Estimates from a network trained on simulations for real and hypothetical materials (not calculations):

Calculations on Na₂CdSnS₄ [I-4] with ML-r²SCAN yield an ion-clamped dielectric constant (r²SCAN) of 4.20.